{"formula": "Sb4Ti5Te3O24", "sg": "P1, No. 1", "xc": "ML-r2SCAN meta-GGA", "electron effective mass [m_e]": 4.4}